Pb(CO₃)₂ [Pa3̄] by ML-r2SCAN → valence-band hole effective mass 4.7 m_0
monolayer GaTe on Pb(100) by ML-r2SCAN+rVV10 with HSE06 band edges (remark: this method failed a lab check) → φBn 0.49 eV
In₀.₆₈₇₅Ga₀.₃₁₂₅As/In₀.₅Ga₀.₅As₀.₇₅Sb₀.₂₅ heterostructure, (001) orientation, at the in-plane lattice constant of GaAs by ML-HSE06 + SOC (remark: this method failed a lab check) → valence band offset ΔEv (positive if lower in In₀.₅Ga₀.₅As₀.₇₅Sb₀.₂₅) -0.32 eV
Cs2RbTm2I9 [P321] by ML-r2SCAN+rVV10 → effective mass of electrons 1.42 m_0
La2GaP3O12 [P63/m], at 300 K by ML-r2SCAN+U → lattice thermal conductivity κ_pure of isotopically pure material 3.01 W/m-K
R-3m SrCN2(11-20) on Fm-3m Co2FeGa(110) by ML-r2SCAN+rVV10 (remark: this method failed a lab check) → W_sep 1.12 J/m2
LaFeAu₃ [I4mm] by ML-r2SCAN → ρ(300 K) 48 uOhm cm
Li₂LaSbSe₄ [Imma] by ML-r2SCAN+rVV10 → predicted bandgap energy 1.51 eV